# ML estimates for possibly hypothetical materials (not simulated directly)

[an ML model of a dielectric-dependent hybrid + spin-orbit coupling] K0.5Na0.5Ta0.25Nb0.75O3/KxNa1−xTaO3 (x = 0.5) grown on BaTiO3(001) (remark: this method failed a lab check): conduction band step from K0.5Na0.5Ta0.25Nb0.75O3 to K0.5Na0.5TaO3 = 0.58 eV